Machine-learning estimates, not calculations

- Pd7Se4(100) (P21212)/Hf3Ge(100) (P42/n) stack: ML-estimated r2SCAN+rVV10 work of separation W_sep 4.27 J m⁻²
- Pbam Ru5Si3(110) on Fm-3m Au(110): ML-estimated r2SCAN+rVV10 work of separation W_sep 3.47 J m⁻²
- BaMoO3(110) (Pm-3m)/CaSnF6(01-12) (R-3) stack: ML-estimated r2SCAN+rVV10 (remark: this method failed a lab check: work of separation) work of separation W_sep 1.35 J m⁻²
- ZrO2(110) (Fm-3m)/GeO2(10-11) (P3121) stack: ML-estimated r2SCAN+rVV10 work of separation W_sep 2.06 J m⁻²
- MgSe(100) (Fm-3m)/LaAlO3(100) (Pm-3m) stack: ML-estimated r2SCAN+rVV10 work of separation W_sep 0.96 J m⁻²
- Os(0001) on a N-terminated Ta2N(−12−11) substrate: ML-estimated r2SCAN+rVV10 (remark: this method has passed no lab check, and failed one on pairs that react) work of separation W_sep 4.45 J m⁻²
- Al(001) on a PdSi(111) substrate: ML-estimated r2SCAN+rVV10 (remark: this method has passed no lab check, and failed one on pairs that react) work of separation W_sep 2.37 J m⁻²
- TiN(001) on TaSi2(0001) (C40 structure): ML-estimated r2SCAN+rVV10 (remark: this method has passed no lab check, and failed one on pairs that react) work of separation W_sep 2.42 J m⁻²
- Pm-3m CoAl(110) on Cmcm ZrSi2(021): ML-estimated r2SCAN+rVV10 work of separation W_sep 3.34 J m⁻²
- Cu(100) (Fm-3m)/RuB2(001) (Pmmn) stack: ML-estimated r2SCAN+rVV10 work of separation W_sep 3.24 J m⁻²
- R32 Ni3S2(10-11) on Pm-3m MgAg(100): ML-estimated r2SCAN+rVV10 work of separation W_sep 1.76 J m⁻²
- IrO2(101) (P42/mnm)/BaGeO3(001) (P212121) stack: ML-estimated r2SCAN+rVV10 (remark: this method failed a lab check: work of separation) work of separation W_sep 1.32 J m⁻²
- NaScO2(10-14) (R-3m)/SrIn2O4(001) (Pnma) stack: ML-estimated r2SCAN+rVV10 work of separation W_sep 1.28 J m⁻²
- Li(110) (Im-3m)/Hf2Ge(112) (I4/mcm) stack: ML-estimated r2SCAN+rVV10 work of separation W_sep 1.94 J m⁻²
- RuAl(110) on a TiO2-terminated BaTiO3(001) substrate: ML-estimated r2SCAN+rVV10 (remark: this method failed a lab check: a work of adhesion's change between two substrates) work of separation W_sep 1.99 J m⁻²
- Fd-3m PrPt2(111) on R-3m CsICl2(01-12): ML-estimated r2SCAN+rVV10 (remark: this method failed a lab check: work of separation) work of separation W_sep 2.09 J m⁻²
- CaCN2(01-12) (R-3m)/GaP(110) (F-43m) stack: ML-estimated r2SCAN+rVV10 work of separation W_sep 0.98 J m⁻²
- P63/mcm Y5Ge3(10-10) on Pnnm RuAs2(010): ML-estimated r2SCAN+rVV10 (remark: this method failed a lab check: work of separation) work of separation W_sep 2.46 J m⁻²
- Dy(10-10) (P63/mmc)/Th3N4(0001) (R-3m) stack: ML-estimated r2SCAN+rVV10 (remark: this method failed a lab check: work of separation) work of separation W_sep 1.94 J m⁻²
- PtCoO2(0001) (R-3m)/CuTe(001) (Pmmn) stack: ML-estimated r2SCAN+rVV10 work of separation W_sep 2.62 J m⁻²
- TiRu(110) (Pm-3m)/PbF4(001) (I4/mmm) stack: ML-estimated r2SCAN+rVV10 (remark: this method failed a lab check: work of separation) work of separation W_sep 6.71 J m⁻²
- Cmc21 WP2(010) on Fm-3m Ag(110): ML-estimated r2SCAN+rVV10 work of separation W_sep 1.46 J m⁻²
- PtF4(010) (Fdd2)/HfO2(101) (P42/nmc) stack: ML-estimated r2SCAN+rVV10 work of separation W_sep 0.76 J m⁻²
- NbB2(10-11) (P6/mmm)/AgCoO2(10-10) (P63/mmc) stack: ML-estimated r2SCAN+rVV10 (remark: this method failed a lab check: work of separation) work of separation W_sep 1.43 J m⁻²
- RuAl(110) on a Sr2TiO4(001) substrate: ML-estimated r2SCAN+rVV10 (remark: this method failed a lab check: a work of adhesion's change between two substrates) work of separation W_sep 0.98 J m⁻²
- Pbcn Mo2C(010) on Pnnm Pd2B(010): ML-estimated r2SCAN+rVV10 work of separation W_sep 3.32 J m⁻²
- ScRh3(110) (Pm-3m)/ErNiSb(110) (F-43m) stack: ML-estimated r2SCAN+rVV10 (remark: this method failed a lab check: work of separation) work of separation W_sep 3.3 J m⁻²
- Pm-3m VTc(110) on Pm-3m MgPd(110): ML-estimated r2SCAN+rVV10 work of separation W_sep 3.9 J m⁻²
- Ho(0001) (P63/mmc)/Ba2ZnAs2(110) (Ibam) stack: ML-estimated r2SCAN+rVV10 (remark: this method failed a lab check: work of separation) work of separation W_sep 1.37 J m⁻²
- Gd2BiO2(103) (I4/mmm)/Ti2AlN(0001) (P63/mmc) stack: ML-estimated r2SCAN+rVV10 work of separation W_sep 3.05 J m⁻²
- I4/mcm V5Si3(110) on F-43m ZnSe(110): ML-estimated r2SCAN+rVV10 (remark: this method failed a lab check: work of separation) work of separation W_sep 2.15 J m⁻²
- TbMg(111) (Pm-3m)/Ta2N(11-2-1) (P-31m) stack: ML-estimated r2SCAN+rVV10 work of separation W_sep 2.87 J m⁻²